# Values estimated by a neural network for known or invented materials (not first-principles results)

- ordered Hf0.5Ti0.5O2 (space group P2/c, no. 13): ML-DD-r2SCANH with spin-orbit coupling excess of the least direct gap over the band gap by DD-r2SCANH 0.094 eV
- Hf4ScC6 (space group I4/mmm, no. 139): ML-r2SCAN meta-GGA transverse sound speed 3.83 km/s
- LaSbO3 (space group P6322): ML-r2SCAN+rVV10 net moment 0.000 μB per atom
- Ag3MnLu (space group Pnma, no. 62): ML-r2SCAN+U Debye temperature of the mean phonon frequency 216 K